crystal	symmetry	case	theory	remark	result
amorphous Ta53Y36Ti11 oxide	-	-	ML-r2SCAN+rVV10	a learned potential made the glass	formation energy per atom -3.39 eV/atom
tetragonal As4Ge2MgZn	I-4, No. 82	(100) facet	an ML model of the study of adsorption in HSE06+D4 (starting from r2SCAN's structures)	-	HSE06+D4 adsorption energy of sulfur -1.11 eV